Surrogate-model predictions

According to surrogate r²SCAN+rVV10, rhenium (0001)/B-ended aluminium diboride-type scandium diboride (11$\bar{2}$1) (remark: this method has passed no lab check, and failed one on pairs that react) has a work of separation of 4.77 J m⁻².
According to surrogate r²SCAN+rVV10, tetragonal lanthanum oxyfluoride (001) with a tetragonal magnesium silicon arsenide (001) overlayer has a work of separation of 1.37 J m⁻².
According to surrogate r²SCAN+rVV10, titanium (0001)/B-ended aluminium diboride-type magnesium diboride (10$\bar{1}$4) (remark: this method has passed no lab check, and failed one on pairs that react) has a work of separation of 3.57 J m⁻².
At the surrogate r²SCAN+rVV10 level, MgCu2-type HfMo$_{2}$ (111) with a cubic lutetium monosulfide (100) overlayer shows a work of separation of 2.6 J m⁻².
According to surrogate r²SCAN+rVV10, cubic iridium (110) with an orthorhombic molybdenum digermanide (001) overlayer has a work of separation of 4.67 J m⁻².
At the surrogate r²SCAN+rVV10 level, tetragonal dititanium nitride (110) with a cubic Mo$_{3}$Ge (111) overlayer shows a work of separation of 4.72 J m⁻².
At the surrogate r²SCAN+rVV10 level, cotunnite-type barium hydride (001) with a hexagonal carbon (0001) overlayer (remark: this method failed a lab check: work of separation) shows a work of separation of 0.42 J m⁻².
At the surrogate r²SCAN+rVV10 level, hexagonal manganese antimonide (10$\bar{1}$0) with a tetragonal BaNb$_{4}$O$_{6}$ (001) overlayer shows a work of separation of 0.71 J m⁻².
At the surrogate r²SCAN+rVV10 level, tetragonal zinc germanium phosphide (100) with a hexagonal niobium gallium carbide (0001) overlayer (remark: this method failed a lab check: work of separation) shows a work of separation of 3.59 J m⁻².
At the surrogate r²SCAN+rVV10 level, iron (110)/molybdenum disilicide-type molybdenum disilicide (001) (remark: this method has passed no lab check, and failed one on pairs that react) shows a work of separation of 4.27 J m⁻².
According to surrogate r²SCAN+rVV10, orthorhombic SrCaGe (001) with a rhombohedral molybdenum disulfide (0001) overlayer has a work of separation of 0.74 J m⁻².
At the surrogate r²SCAN+rVV10 level, P63/mmc PtSb(10-10) on I4/mcm CoSn2(100) shows a work of separation of 1.21 J m⁻².
According to surrogate r²SCAN+rVV10, D03 LaMg$_{3}$ (111) with a CaCu5-type ThIr$_{5}$ (11$\bar{2}$1) overlayer has a work of separation of 3.92 J m⁻².
According to surrogate r²SCAN+rVV10, 3C-Ag (100) with an orthorhombic Y$_{3}$Ge$_{4}$ (001) overlayer has a work of separation of 1.63 J m⁻².
At the surrogate r²SCAN+rVV10 level, Pnnm Pd2B(010) on P-421c Pd4S(100) shows a work of separation of 3.18 J m⁻².
According to surrogate r²SCAN+rVV10, gold (111)/zirconia (100) (polar orthorhombic hafnia type) (remark: this method failed a lab check: a work of adhesion's change between two substrates) has a work of separation of 0.71 J m⁻².
According to surrogate r²SCAN+rVV10, P6/mmm TaB2(0001) on I41/a CaWO4(101) (remark: this method failed a lab check: work of separation) has a work of separation of 0.95 J m⁻².
According to surrogate r²SCAN+rVV10, tetragonal dimolybdenum nitride (001) with a cubic dititanium carbide (100) overlayer has a work of separation of 5.16 J m⁻².
At the surrogate r²SCAN+rVV10 level, tetragonal lanthanum oxytelluride (103) with a cubic PtSn$_{2}$ (111) overlayer (remark: this method failed a lab check: work of separation) shows a work of separation of 0.72 J m⁻².
According to surrogate r²SCAN+rVV10, hexagonal gallium(II) sulfide (0001) with a tetragonal zirconium monosulfide (001) overlayer (remark: this method failed a lab check: work of separation) has a work of separation of 0.36 J m⁻².
According to surrogate r²SCAN+rVV10, monoclinic Ta$_{6}$S (001) with a monoclinic Nb$_{2}$Se (001) overlayer has a work of separation of 2.76 J m⁻².
According to surrogate r²SCAN+rVV10, tetragonal Zr$_{3}$Te (100) with a trigonal tantalum hemicarbide (0001) overlayer has a work of separation of 3.45 J m⁻².
At the surrogate r²SCAN+rVV10 level, trigonal titanium disulfide (0001) with a hexagonal tungsten carbide (10$\bar{1}$0) overlayer (remark: this method failed a lab check: work of separation) shows a work of separation of 0.61 J m⁻².
According to surrogate r²SCAN+rVV10, trigonal titanium diselenide (0001) with a cubic Pd$_{3}$Sn (111) overlayer has a work of separation of 0.95 J m⁻².
According to surrogate r²SCAN+rVV10, skutterudite iridium triarsenide (110) with a cubic silver bromide (110) overlayer has a work of separation of 1.04 J m⁻².
At the surrogate r²SCAN+rVV10 level, tetragonal lanthanum oxytelluride (101) with a trigonal CaO$_{2}$H$_{2}$ (0001) overlayer shows a work of separation of 0.72 J m⁻².
At the surrogate r²SCAN+rVV10 level, hexagonal tungsten diselenide (0001) with an orthorhombic BaAu$_{2}$P$_{4}$ (011) overlayer shows a work of separation of 0.35 J m⁻².
According to surrogate r²SCAN+rVV10, rutile-type ruthenium dioxide (110) with an orthorhombic copper diselenide (001) overlayer has a work of separation of 1.34 J m⁻².
At the surrogate r²SCAN+rVV10 level, I4/mcm Zr2Ni(110) on Im-3m Cs(100) shows a work of separation of 0.81 J m⁻².
According to surrogate r²SCAN+rVV10, rhombohedral antimony (0001) with a monoclinic molybdenum dioxide (10$\bar{1}$) overlayer has a work of separation of 0.32 J m⁻².
According to surrogate r²SCAN+rVV10, orthorhombic V$_{3}$B$_{4}$ (001) with a B2 SmRh (100) overlayer has a work of separation of 4.76 J m⁻².
According to surrogate r²SCAN+rVV10, hexagonal zirconium diboride (0001) with a MgCu2-type YPt$_{2}$ (110) overlayer has a work of separation of 4.32 J m⁻².